Approximate values from a learned model for possibly hypothetical materials:

ML-hybrid DFT (HSE06) predicts that Ag₃SiTe₃ (P1̄, triclinic) has a predicted Eg of 1.4 eV.

ML-G0W0 with spin-orbit coupling predicts that BiPr₂LaO₄I₄ (P4mm, tetragonal) (remark: 4f levels left out) has a predicted Eg of 3.6 eV.

ML-hybrid DFT (HSE06) gives AlMg₂NaS₄ (I4̄2m, tetragonal) a predicted Eg of 4.5 eV.

ML-DD-r2SCANH with spin-orbit coupling gives Sn₂Al₂O₇ (C2/c, monoclinic) a predicted Eg of 5.8 eV.

ML-hybrid DFT (HSE06) gives C₂₄H₂₈F₁₀Se₂O₆ (P1̄, triclinic) a predicted Eg of 4.2 eV.

ML-hybrid DFT (HSE06) predicts that GdTeF (P213) has a predicted Eg of 2.7 eV.

ML-hybrid DFT (HSE06) gives RbMnIn (C2/m) a predicted Eg of 0.0 eV.

ML-hybrid DFT (HSE06) predicts that MgSbB₂F₁₁ (R3, rhombohedral) has a predicted Eg of 7.0 eV.